Surrogate-model predictions (not calculations)

ordered TiPdSi0.5Ge0.5 [Pm] by ML-DFT-HSE06 → predicted energy gap 1.01 eV
SrHfO3(001) (orthorhombic perovskite structure)–Rh(001) interface by ML-r2SCAN+rVV10 with HSE06 band edges → Schottky barrier to the conduction band 2.43 eV
Cd in the Cu matrix (T = 850 K) by ML-DFT-r2SCAN → free energy change per solute atom on segregation from the bulk to grain boundaries -0.49 eV
Pd21Ge8 [I41/a] by ML-DFT-r2SCAN → ρ(300 K) 46.2 uOhm cm
Ag2CdGeSe2S2 [Fmm2], absolute temperature 300 K by ML-DFT-r2SCAN → monoisotopic lattice thermal conductivity 0.58 W/(m K)
amorphous La0.71Ta0.29O1.79 by ML-r2SCAN with HSE06's shift (remark: a learned potential made the glass; this method failed a lab check) → predicted Tauc band gap 5.11 eV
Ce3Mg20Si6 [Fm-3m] by ML-DFT-r2SCAN → ΔH_f -0.20 eV per atom
ScCoGe8 [C2] by ML-DFT-r2SCAN → ρ(300 K) 68 uOhm cm
amorphous Si0.33Te0.13Se0.44S0.1 by ML-r2SCAN+rVV10 (remark: a learned potential made the glass) → energy of formation from the elements -0.34 eV per atom
tetragonal MgF2(100) with an orthorhombic LaYO3(001) overlayer by ML-r2SCAN+rVV10 (remark: this method failed a lab check) → W_sep 1.65 J/m^2
Ba4MgSb3O12 [Im-3m] by ML-DFT-r2SCAN → ω_p 2.28 eV
Rh2HgSiTe4 [I-42m], neutral Rh vacancy, Rh-rich by ML-r2SCAN+rVV10 → formation enthalpy 1.35 eV
Cu(111) on CaO(001) (rock salt structure) by ML-r2SCAN+rVV10 with HSE06 band edges → Schottky barrier to the conduction band 2.85 eV
amorphous SiO2/HfO2 stack with an oxide layer whose cations are 50% barium and 50% bismuth by ML-DFT-r2SCAN (remark: a learned potential made the glass; this method failed a lab check; the HfO2 is largely crystalline) → threshold-voltage change (ΔV_TH) -1.160 V
amorphous Al0.67La0.16Si0.11Ti0.06O1.585 by ML-DFT-r2SCAN (remark: a learned potential made the glass) → predicted band gap E_g including band-tail states 3.49 eV
amorphous Si0.13Sb0.22Te0.36S0.29 by an ML model of a learned potential → mass per unit volume 4.30 g/cc
Y2SiO5(−111) (X2 oxyorthosilicate structure)–Al(001) interface by ML-r2SCAN+rVV10 (remark: this method failed a lab check) → W_sep 1.05 J/m^2
amorphous zirconium lanthanum hafnium oxynitride (La/(Zr+La+Hf) = 0.24, Hf/(Zr+La+Hf) = 0.15, N/(N+O) = 0.61) by ML-DFT-r2SCAN (remark: a learned potential made the glass) → static dielectric constant 28.5
amorphous Nb0.5Zr0.5Se1.64N0.41 on 4H-SiC by ML-r2SCAN with hybrid band edges (remark: a learned potential made the glass; this method failed a lab check) → conduction-band offset ΔE_c (insulator relative to the semiconductor) 0.04 eV
La3AgN3 [P4/mmm] by ML-DFT-r2SCAN → ω_p 2.84 eV
Ga0.625Al0.375Sb/Al0.8125In0.1875As interface, (001) orientation, at the in-plane lattice constant of InP by ML-HSE06 + spin-orbit coupling (remark: this method failed a lab check) → valence band offset E_v(first layer) − E_v(second layer) 1.08 eV
CuAlO2 [P63/mmc], H_{i} center by ML-DD-RSH-CAM (remark: further charges may be stable) → acceptor level (−1/0) above E_v 3.02 eV
Zr2Cu on 4H-SiC(0001) by ML-r2SCAN with HSE06 band edges (remark: this method failed a lab check) → Schottky barrier to the conduction band 1.21 eV
ZrN(100)/single-layer phosphorene by ML-r2SCAN+rVV10 with HSE06 band edges (remark: this method failed a lab check) → Schottky barrier to the conduction band 0.12 eV